Machine-learning estimates, not calculations

SiC(110) (F-43m) covered by CdTe(110) / ML-r2SCAN+rVV10 / W_sep: 1 J/m2
SnTe(111) covered by Bi2O2Se(101) / ML-r2SCAN+rVV10 / W_sep: 0.4 J/m2
BiFeO3(11-20) covered by Hf5Te4(110) / ML-r2SCAN+rVV10 (remark: this method failed a lab check: work of separation) / W_sep: 1.7 J/m2
tetragonal HfO2(001) covered by NbSb2(20-1) / ML-r2SCAN+rVV10 (remark: this method failed a lab check: work of separation) / W_sep: 0.8 J/m2
Pmn21 Ag3AsS4(010) on Pmn21 Cu2HgSiS4(010) / ML-r2SCAN+rVV10 / W_sep: 0.7 J/m2
CaHCl(001) covered by Au(100) / ML-r2SCAN+rVV10 (remark: this method failed a lab check: work of separation) / W_sep: 0.4 J/m2
AgInO2(01-12) covered by Hf(0001) / ML-r2SCAN+rVV10 (remark: this method failed a lab check: work of separation) / W_sep: 4.3 J/m2
LaSeF(0001) covered by TiSi2(001) (Fddd) / ML-r2SCAN+rVV10 (remark: this method failed a lab check: work of separation) / W_sep: 1.3 J/m2
Ti5Se4(100) covered by Yb(111) / ML-r2SCAN+rVV10 / W_sep: 1.3 J/m2
BiOI(001) covered by AgGaS2(101) / ML-r2SCAN+rVV10 / W_sep: 0.3 J/m2
P4/nmm ThOSe(001) on C2/c NdB3O6(10-1) / ML-r2SCAN+rVV10 / W_sep: 0.4 J/m2
P21/c MoO2(100) on Cmcm Zr3AlN(001) / ML-r2SCAN+rVV10 / W_sep: 2.7 J/m2
Pd2B(101) covered by Ni3Sn4(001) / ML-r2SCAN+rVV10 / W_sep: 2.4 J/m2
LaMg3(110) covered by HfSi2(021) / ML-r2SCAN+rVV10 / W_sep: 2.5 J/m2
cubic BN(110) covered by Hf5Te4(110) / ML-r2SCAN+rVV10 (remark: this method failed a lab check: work of separation) / W_sep: 1 J/m2
MgGeN2(010) covered by Fe3Si(110) / ML-r2SCAN+rVV10 (remark: this method failed a lab check: work of separation) / W_sep: 2.4 J/m2
I4/mmm NbPd3(112) on C2/m TaSb2(20-1) / ML-r2SCAN+rVV10 / W_sep: 2.6 J/m2
I4/mmm WSi2(001) on P-62m Yb3Si5(10-11) / ML-r2SCAN+rVV10 / W_sep: 2.1 J/m2
Fm-3m Pd(111) on I4/mcm Ni2B(211) / ML-r2SCAN+rVV10 / W_sep: 4.3 J/m2
HfGeO4(001) covered by ZrB12(100) / ML-r2SCAN+rVV10 (remark: this method failed a lab check: work of separation) / W_sep: 1.7 J/m2
TlBiS2(01-12) covered by Ca2PI(0001) / ML-r2SCAN+rVV10 / W_sep: 0.8 J/m2
TmAu(111) covered by HfB12(111) / ML-r2SCAN+rVV10 / W_sep: 3.8 J/m2
ZrTe(10-10) covered by Nb3Pt(110) / ML-r2SCAN+rVV10 / W_sep: 2.1 J/m2
FeSi(110) covered by CuInS2(110) / ML-r2SCAN+rVV10 / W_sep: 1.5 J/m2